Machine-learning estimates, not calculations

When Cu3Au(111) on Sr-ended SrZrO3(101) (orthorhombic perovskite structure) is calculated with ML-estimated r2SCAN+rVV10 (remark: this method failed a lab check: a work of adhesion's change between two substrates), the work of separation is 1.26 J/m^2.
When cubic Ca (100) grown on rutile IrO2 (110) is calculated with ML-estimated r2SCAN+rVV10, the work of separation is 3.86 J/m^2.